Surrogate-model predictions

compound, theory, remark, work of separation [J/m²]
P4₂/mnm MgTa₂O₆(101)/P2/c ZnWO₄(010), ML-predicted r2SCAN+rVV10, -, 0.9
P6₂22 TaGe₂(0001)/R3̄ ZnPdF₆(0001), ML-predicted r2SCAN+rVV10, this method failed a lab check: work of separation, 3.4
P6₃/mmc NiAs(101̄0)/R3̄m PtCoO₂(011̄2), ML-predicted r2SCAN+rVV10, -, 1.4
I4/mcm W₂B(101)/P4₂/nmc HfO₂(001), ML-predicted r2SCAN+rVV10, this method failed a lab check: work of separation, 2.4
Im3̄m Cr(100)/Fd3̄m ScNi₂(111), ML-predicted r2SCAN+rVV10, -, 3.8
R3m NiS(11-20) on R-3m LiPb(10-11), ML-predicted r2SCAN+rVV10, -, 1.7
Fd3̄m HfW₂(100)/I4/mmm NbPd₃(001), ML-predicted r2SCAN+rVV10, -, 5.4
R-3m Pt3Te4(0001) on P63mc CdS(10-10), ML-predicted r2SCAN+rVV10, this method failed a lab check: work of separation, 0.5
Fd3̄m YRh₂(110)/Pnma TiSi(001), ML-predicted r2SCAN+rVV10, -, 3.7
I4₁/amd Sn(100)/I4/m Ti₅Te₄(110), ML-predicted r2SCAN+rVV10, -, 0.7
Fd-3m YRh2(100) on Fd-3m YIr2(100), ML-predicted r2SCAN+rVV10, -, 5
C2/m CuAl(001)/Pm3̄m ScRh₃(100), ML-predicted r2SCAN+rVV10, -, 5.5
I4/mcm Hf₂Ge(211)/P6₃/mmc Ta₂GaC(0001), ML-predicted r2SCAN+rVV10, -, 4.5
Pm3̄n Nb₃Au(100)/I4̄2d MgGeP₂(001), ML-predicted r2SCAN+rVV10, this method failed a lab check: work of separation, 3.4
Rh(111) bonded to Nb₂C(0001) (anti-CdI2 type), ML-predicted r2SCAN+rVV10, "this method has passed no lab check, and failed one on pairs that react", 6
P2₁/m TaS₃(102̄)/P2₁3 RhSi(100), ML-predicted r2SCAN+rVV10, -, 0.8
Fm3̄m Co₂MnSi(110)/P4̄2m AgIn₅Se₈(001), ML-predicted r2SCAN+rVV10, this method failed a lab check: work of separation, 1.4
F4̄3m LiZnP(110)/P4̄m2 AlInAs₂(100) [zincblende (110)], ML-predicted r2SCAN+rVV10, -, 1.6
I4/mcm Zr₂Ni(211)/R3̄m KSmS₂(0001), ML-predicted r2SCAN+rVV10, this method failed a lab check: work of separation, 0.4
R3̄m LiRhO₂(0001)/Fm3̄m RbI(100), ML-predicted r2SCAN+rVV10, -, 0.6
Ca(111) bonded to MoSi₂(001) (molybdenum disilicide type), ML-predicted r2SCAN+rVV10, "this method has passed no lab check, and failed one on pairs that react", 2.7
R-3m CaCN2(01-12) on Pa-3 ZnSe2(110), ML-predicted r2SCAN+rVV10, -, 0.5
Imma BaAg₂(121)/Fm3̄m InTe(110), ML-predicted r2SCAN+rVV10, -, 1.3
Fm3̄m Ni(100)/I4/mcm Zr₂Si(001), ML-predicted r2SCAN+rVV10, -, 4.5
I4₁md NbAs(001)/Fm3̄m YB₁₂(110), ML-predicted r2SCAN+rVV10, -, 4.5
I4/mmm NbPd₃(001)/I4/mmm TiH₂(101), ML-predicted r2SCAN+rVV10, -, 3.2
P4/mmm NbIr(101)/C2/m NbSb₂(101̄), ML-predicted r2SCAN+rVV10, -, 2.6
P3₁21 BaZnO₂(101̄0)/R3̄m RbDyO₂(0001), ML-predicted r2SCAN+rVV10, -, 0.7
P6₃mc ZnO(112̄0)/Pm3̄m SrMnO₃(100), ML-predicted r2SCAN+rVV10, -, 2.7
Fd3̄m Bi₂Ru₂O₇(110)/Fm3̄m Cs₂TeCl₆(110), ML-predicted r2SCAN+rVV10, this method failed a lab check: work of separation, 0.6
Cmcm FeAl₆(100)/Im3̄m Na(110), ML-predicted r2SCAN+rVV10, -, 1.1
P4/mmm PdHg(101)/Pnma Mg₂SiO₄(100), ML-predicted r2SCAN+rVV10, this method failed a lab check: work of separation, 0.9